Machine-learning estimates, not calculations

- monoclinic HfO$_{2}$, pair made of a N interstitial and an Ag-on-Hf substitution: estimated HSE06 hybrid DFT (remark: shallow levels aren't counted) transition level above valence band (+3/+2) 0.14 eV
- α-Al$_{2}$O$_{3}$, pair made of a Ni interstitial and a F-on-O substitution: ML-estimated HSE06 hybrid DFT binding energy (positive if they attract) (between neutral defects) 1.45 eV
- monoclinic Ga$_{2}$O$_{3}$, pair made of a Na interstitial and a N-on-O substitution: surrogate HSE06 hybrid DFT binding energy (positive if they attract) (N_O(0) + Na_i(+1) → N_O–Na_i(+1)) -0.02 eV
- 3C-SiC [F$\bar{4}$3m], interstitial N diffusion, singly negative: ML-predicted HSE06 hybrid DFT migration barrier 2.47 eV